Machine-learning estimates, not calculations

## β-SiB3(010) covered by orthorhombic LaInO3(001)
ML-r2SCAN+rVV10 results
separation work: 2.15 J/m²

## bcc Li(100) covered by cubic LaMg(110)
ML-r2SCAN+rVV10 results
separation work: 1.13 J/m²

## hexagonal Co(0001) covered by tetragonal Nb3B2(100)
ML-r2SCAN+rVV10 results
separation work: 4.66 J/m²

## bcc Ta(110) covered by hexagonal Y5Ge3(0001)
ML-r2SCAN+rVV10 results
separation work: 3.04 J/m²

## tetragonal Zr3Te(110) covered by tetragonal Mo2B(001)
ML-r2SCAN+rVV10 results
separation work: 4.53 J/m²

## cubic MgAu(110) covered by trigonal TiSe2(0001)
ML-r2SCAN+rVV10 results
separation work: 1.01 J/m²

## orthorhombic Sr2Ta2O7(010) covered by D022 NbGa3(001)
ML-r2SCAN+rVV10 results
remark: this method failed a lab check: work of separation
separation work: 0.96 J/m²

## W(110)/MgB-ended MgB2(10−14) stack
ML-r2SCAN+rVV10 results
remark: this method has passed no lab check, and failed one on pairs that react
ideal work of separation (W_sep): 3.38 J/m²